These calculated values have been blurred a little, so none is exact

Q: What does approximate HSE06 give for Al on Zr's site next to Ga on Zr's site in monoclinic ZrO2 (P21/c) (remark: the host may rearrange around Al_Zr–Ga_Zr(+2); the host may rearrange around Al_Zr–Ga_Zr(+1))?
A: The (+/2+) thermodynamic transition level above the valence band edge is 0.53 eV.

Task: estimate the approximate HSE06 result for the complex formed by C replacing Al and F replacing O in corundum (Al<sub>2</sub>O<sub>3</sub>) (remark: C_Al–F_O can rearrange into a lower defect).
Answer: (+/2+) thermodynamic transition level above the valence band edge 4.29 eV

Q: What does approximate HSE06 give for Ca on Ga's site next to Mg on Ga's site in beta-Ga2O3 (C2/m)?
A: The (-/0) thermodynamic transition level above the valence band edge is 1.14 eV.

Q: What does approximate HSE06 give for In on Ga's site next to Li on Ga's site in wurtzite GaN (P63mc)?
A: The (0/+) thermodynamic transition level above the valence band edge is -0.21 eV.

Task: estimate the approximate HSE06 result for the complex formed by an O antisite on the N site and an O antisite on the N site in sinoite (Si<sub>2</sub>N<sub>2</sub>O) (remark: the host may rearrange around O_N–O_N(0)).
Answer: (0/2+) thermodynamic transition level above the valence band edge 2.8 eV

Q: What does approximate HSE06 give for Ti replacing W in 2H-WSe<sub>2</sub>?
A: The (2-/-) thermodynamic transition level above the valence band edge is 1 eV.

Q: What does approximate HSE06 give for the complex formed by P replacing C and an O interstitial in 4H-SiC (remark: P_C–O_i(+1) is lower with its parts further apart)?
A: The (-/+) thermodynamic transition level above the valence band edge is 2.21 eV.

Task: estimate the approximate HSE06 result for the complex formed by F replacing O and W replacing Hf in monoclinic HfZrO<sub>4</sub> (Pc) (ordered alloy structure) (remark: some electrons of F_O–W_Hf(-2) may be the host's own).
Answer: (2-/-) thermodynamic transition level above the valence band edge 4.98 eV

Task: estimate the approximate HSE06 result for N on O's site next to Sc on Hf's site in HfO2 (Pca21) (remark: the host may rearrange around N_O–Sc_Hf(+4); N_O–Sc_Hf(+4) may not be converged).
Answer: (3+/4+) thermodynamic transition level above the valence band edge 1.79 eV

Task: estimate the approximate HSE06 result for the complex formed by Hf replacing Y and Hf replacing Y in cubic Y<sub>2</sub>O<sub>3</sub> (Ia-3) (remark: at or just beyond a band edge in HSE06).
Answer: (2-/-) thermodynamic transition level above the valence band edge 5.56 eV

Q: What does approximate HSE06 give for the complex formed by Ag replacing Zn and the O vacancy in wurtzite ZnO?
A: The (-/+) thermodynamic transition level above the valence band edge is 1.73 eV.

Task: estimate the approximate HSE06 result for the complex formed by C replacing As and a H interstitial in cubic BAs.
Answer: (-/0) thermodynamic transition level above the valence band edge 1.08 eV

Task: estimate the approximate HSE06 result for the complex formed by Y replacing Al and the N vacancy in w-AlN.
Answer: (2+/3+) thermodynamic transition level above the valence band edge 0.6 eV

Task: estimate the approximate HSE06 result for the complex formed by Sn at a substitutional site and a single vacancy in cubic C (Fd-3m).
Answer: (0/+) thermodynamic transition level above the valence band edge 1.08 eV

Task: estimate the approximate HSE06 result for N on As's site next to Si on Ga's site in zinc-blende GaAs (F-43m).
Answer: (-/+) thermodynamic transition level above the valence band edge 0.96 eV

Q: What does approximate HSE06 give for the complex formed by As at a substitutional site and a Cl interstitial in diamond cubic Si?
A: The (0/2+) thermodynamic transition level above the valence band edge is 0.4 eV.

Q: What does approximate HSE06 give for the complex formed by O replacing N and a H interstitial in beta-Si<sub>3</sub>N<sub>4</sub> (P6<sub>3</sub>/m) (remark: the host may rearrange around O_N–H_i(0))?
A: The (0/2+) thermodynamic transition level above the valence band edge is 1.16 eV.

Task: estimate the approximate HSE06 result for the complex formed by Ga replacing Mg and N replacing O in periclase (MgO) (remark: Ga_Mg–N_O(+4) may not be converged).
Answer: (2+/4+) thermodynamic transition level above the valence band edge -0.27 eV

Q: What does approximate HSE06 give for the complex formed by Ge replacing Si and Mg replacing Si in α-quartz SiO<sub>2</sub>?
A: The (2-/-) thermodynamic transition level above the valence band edge is 3.21 eV.

Q: What does approximate HSE06 give for the complex formed by Nb replacing Sn and Zn replacing Sn in rutile SnO<sub>2</sub> (P4<sub>2</sub>/mnm)?
A: The (-/0) thermodynamic transition level above the valence band edge is 0.98 eV.

Q: What does approximate HSE06 give for the complex formed by F replacing O and the O vacancy in cubic Sc<sub>2</sub>O<sub>3</sub> (Ia-3)?
A: The (2+/3+) thermodynamic transition level above the valence band edge is 3.51 eV.

Task: estimate the approximate HSE06 result for the complex formed by F replacing O and N replacing O in anatase TiO<sub>2</sub> (I4<sub>1</sub>/amd) (remark: F_O–N_O(+6) has rearranged away from the named sites; F_O–N_O(+6) may not be converged).
Answer: (0/6+) thermodynamic transition level above the valence band edge 2.01 eV

Task: estimate the approximate HSE06 result for the In vacancy in monoclinic InGaZnO<sub>4</sub> (P2/m) (ordered alloy structure) (remark: the host may rearrange around v_In(0)).
Answer: (2-/0) thermodynamic transition level above the valence band edge 1.23 eV

Q: What does approximate HSE06 give for Sr replacing La in A-type La<sub>2</sub>O<sub>3</sub> (remark: the host may rearrange around Sr_La(+1))?
A: The (0/+) thermodynamic transition level above the valence band edge is 0.71 eV.

Task: estimate the approximate HSE06 result for the complex formed by a Si antisite on the Hf site and the Hf vacancy in zircon-type HfSiO<sub>4</sub> (remark: the host may rearrange around Si_Hf–v_Hf(+1)).
Answer: (0/+) thermodynamic transition level above the valence band edge 1.17 eV

Q: What does approximate HSE06 give for the complex formed by Hf replacing Ge and Y replacing Ge in alpha-quartz GeO<sub>2</sub> (P3<sub>1</sub>21) (remark: Hf_Ge–Y_Ge(0) is lower with its parts further apart; the host may rearrange around Hf_Ge–Y_Ge(+1); a lower state of Hf_Ge–Y_Ge(+1) may be missing)?
A: The (0/+) thermodynamic transition level above the valence band edge is 1.28 eV.

Task: estimate the approximate HSE06 result for the complex formed by As at a substitutional site and S at a substitutional site in diamond-cubic Ge (Fd-3m) (remark: at or just beyond a band edge in HSE06).
Answer: (-/+) thermodynamic transition level above the valence band edge 0.81 eV

Task: estimate the approximate HSE06 result for S on As's site next to interstitial H in CuAu-I ordered InGaAs2 (P-4m2) (an ordered alloy).
Answer: (0/2+) thermodynamic transition level above the valence band edge 0.6 eV

Task: estimate the approximate HSE06 result for the complex formed by Si replacing B and the N vacancy in h-BN (P6<sub>3</sub>/mmc).
Answer: (2-/-) thermodynamic transition level above the valence band edge 5.32 eV